Rough figures, taken from calculations and perturbed at random

* theta-Al2O3, Mg–vacancy complex (Mg_Al–V_Al): approximate HSE06 (remark: Mg_Al–v_Al(-3) may not be converged; Mg_Al–v_Al(-4) may not be converged; Mg_Al–v_Al can rearrange into a lower defect) charge-state transition level (4−/3−) referenced to the VBM 2.57 eV